Machine-learning estimates, not calculations

At the surrogate r²SCAN+rVV10 level, Pbcn Rh2S3(010) on Pnma LaYO3(001) shows a work of separation of 1.55 J/m².
At the surrogate r²SCAN+rVV10 level, Fm-3m Ir(111) on Fd-3m LaMg2(111) shows a work of separation of 4.01 J/m².